## Ag2SiTeSeS in C2/m, at 300 kelvin
ML-r²SCAN results
isotopically pure lattice thermal conductivity: 0.45 W/(m K)

## C12H23Al2NO in P-1
ML-r²SCAN+rVV10 results
mean lattice thermal conductivity with one isotope of each element at 300 K by the Boltzmann equation in r2SCAN: 1.54 W/(m K)

## Zn7CdTe8O32 in C2, temperature: 300
ML-r²SCAN results
mean lattice thermal conductivity with one isotope of each element at 300 K by the Boltzmann equation in r2SCAN: 3.3 W/(m K)

## BeCu2SiS4 in P3m1
ML-r²SCAN+rVV10 results
mean lattice thermal conductivity with one isotope of each element at 300 K by the Boltzmann equation in r2SCAN: 10.3 W/(m K)

## apatite-type Ba5As3O12F, at 300 kelvin
ML-r²SCAN results
isotopically pure lattice thermal conductivity: 1.11 W/(m K)

## YMg2Ga2IrO10 in P-1, at 300 K
ML-r²SCAN+U results
isotopically pure lattice thermal conductivity: 3.6 W/(m K)

## ordered Mg0.5Cd0.5Se in Pmn2_1, at 300 kelvin
ML-r²SCAN+rVV10 results
isotopically pure lattice thermal conductivity: 5.3 W/(m K)

## BaCu2P2O8 in P2_1/c, at 300 kelvin
ML-r²SCAN results
isotopically pure lattice thermal conductivity: 1.84 W/(m K)

## Zr3Ga4O12 in Cm, at 300 kelvin
ML-r²SCAN results
isotopically pure lattice thermal conductivity: 4.8 W/(m K)

## TaYO4 in P2_1/c, temperature: 300
ML-r²SCAN+D4 results
mean lattice thermal conductivity with one isotope of each element at 300 K by the Boltzmann equation in r2SCAN: 4.1 W/(m K)

## AgMgTmSb2 in P3m1, temperature: 300
ML-r²SCAN results
mean lattice thermal conductivity with one isotope of each element at 300 K by the Boltzmann equation in r2SCAN: 1.23 W/(m K)

## WNi3O6 in R-3, at 300 kelvin
ML-r²SCAN results
isotopically pure lattice thermal conductivity: 4.2 W/(m K)

## Cs4Be3Si3O12S in P-43n, at 300 kelvin
ML-r²SCAN+U results
isotopically pure lattice thermal conductivity: 1.82 W/(m K)

## InMgKSe3 in C222_1, temperature: 300
ML-r²SCAN results
mean lattice thermal conductivity with one isotope of each element at 300 K by the Boltzmann equation in r2SCAN: 0.89 W/(m K)

## AlHg2AgSe4 in I-42m
ML-r²SCAN+rVV10 results
mean lattice thermal conductivity with one isotope of each element at 300 K by the Boltzmann equation in r2SCAN: 0.36 W/(m K)

## Sc2H12C10O11 in P2_1/m
ML-r²SCAN results
mean lattice thermal conductivity with one isotope of each element at 300 K by the Boltzmann equation in r2SCAN: 1.80 W/(m K)

## NbSmCa2O6 in P2_1, temperature: 300
ML-r²SCAN results
mean lattice thermal conductivity with one isotope of each element at 300 K by the Boltzmann equation in r2SCAN: 1.96 W/(m K)

## PrOF in P-4b2, at 300 kelvin
ML-r²SCAN results
isotopically pure lattice thermal conductivity: 7.8 W/(m K)

## Pa2Pb2O9 in Pmmn, temperature: 300
ML-r²SCAN results
mean lattice thermal conductivity with one isotope of each element at 300 K by the Boltzmann equation in r2SCAN: 4.9 W/(m K)

## Li2CdSnS4 in C2, at 300 K
ML-r²SCAN+rVV10 results
isotopically pure lattice thermal conductivity: 4.7 W/(m K)

## ordered Sr0.8Ca0.2O in C2/m
ML-r²SCAN results
mean lattice thermal conductivity with one isotope of each element at 300 K by the Boltzmann equation in r2SCAN: 6.0 W/(m K)

## MnCoTeO6 in C2, at 300 K
ML-r²SCAN+U results
isotopically pure lattice thermal conductivity: 12.4 W/(m K)

## Sb2SiO5 in P2_1
ML-r²SCAN results
mean lattice thermal conductivity with one isotope of each element at 300 K by the Boltzmann equation in r2SCAN: 1.35 W/(m K)

## LaRbSiTe4 in P1, at 300 kelvin
ML-r²SCAN results
isotopically pure lattice thermal conductivity: 0.39 W/(m K)